Calculated results with some random noise added

ferroelectric orthorhombic HfO2, N_O-F_O pair
functional: approximate HSE06
charge-state transition level (2+/+) under the CBM: 4.34 eV

baddeleyite (O2Zr), Y_Zr-La_Zr pair
functional: approximate HSE06
remark: the host may rearrange around La_Zr–Y_Zr(+1)
donor ionization energy (+/0): 5.06 eV